Estimates from a network trained on simulations for real and hypothetical materials (not simulated directly).

When Pr2Ru7B3 (space group No. 191) is calculated with ML-r2SCAN meta-GGA, the minimum unscreened plasma energy over polarizations is 3.17 eV.
When Dy2Au2Ga (space group No. 127) is calculated with ML-r2SCAN meta-GGA, the minimum unscreened plasma energy over polarizations is 3.45 eV.
We ran ML-r2SCAN meta-GGA on Cr18C13 (space group No. 11) and found that its minimum unscreened plasma energy over polarizations is 1.12 eV.
We ran ML-r2SCAN meta-GGA on LaAg3In3 (space group Pmmn) and found that its minimum unscreened plasma energy over polarizations is 3.17 eV.
When RbZr2(CO3)2 (space group No. 166) is calculated with ML-r2SCAN meta-GGA, the minimum unscreened plasma energy over polarizations is 0.10 eV.
When NbRu2Pd (space group P4/mmm) is calculated with ML-r2SCAN meta-GGA, the minimum unscreened plasma energy over polarizations is 5.84 eV.
We ran ML-r2SCAN meta-GGA on HfV5Fe (space group No. 123) and found that its minimum unscreened plasma energy over polarizations is 2.97 eV.
When CaCu2Sb2 (space group No. 129) is calculated with ML-r2SCAN meta-GGA, the minimum unscreened plasma energy over polarizations is 2.16 eV.
When NiCuIn (space group I4mm) is calculated with ML-r2SCAN meta-GGA, the minimum unscreened plasma energy over polarizations is 6.59 eV.
When BaRe4Si14Mo2Pt4 (space group No. 174) is calculated with ML-r2SCAN meta-GGA, the minimum unscreened plasma energy over polarizations is 1.22 eV.
When TiNbSi2P2 (space group No. 99) is calculated with ML-r2SCAN meta-GGA, the minimum unscreened plasma energy over polarizations is 1.98 eV.
When Zr5Rh2Ag (space group No. 55) is calculated with ML-r2SCAN meta-GGA, the minimum unscreened plasma energy over polarizations is 2.10 eV.
We ran ML-r2SCAN meta-GGA on Nb5Al (space group No. 65) and found that its minimum unscreened plasma energy over polarizations is 3.87 eV.
We ran ML-r2SCAN meta-GGA on YCoC2 (space group No. 62) and found that its minimum unscreened plasma energy over polarizations is 1.47 eV.
When Mg14MnSb (space group No. 38) is calculated with ML-r2SCAN meta-GGA, the minimum unscreened plasma energy over polarizations is 4.05 eV.
When CaZrTi3Cu6Sb4 (space group No. 99) is calculated with ML-r2SCAN meta-GGA, the minimum unscreened plasma energy over polarizations is 1.27 eV.